These calculated values have been blurred a little, so none is exact

monoclinic HfO2, one Ti atom in place of a host Hf atom immediately neighbouring an extra F atom between lattice sites
functional: approximate HSE06
remark: Ti_Hf–F_i can rearrange into a lower defect; F_i can rearrange into a lower defect
binding energy (positive if they attract) (Ti_Hf(-1) + F_i(-1) → Ti_Hf–F_i(-2)): -0.08 eV